{"formula": "a-Se-Si-W (38 at.% Si and 16 at.% W, balance Se)", "xc": "ML-r²SCAN+rVV10", "remark": "a learned potential made the glass", "E_form [eV/atom]": -0.28}
{"formula": "amorphous B62Ge38 oxide", "xc": "ML-r²SCAN+rVV10", "remark": "a learned potential made the glass", "E_form [eV/atom]": -2.19}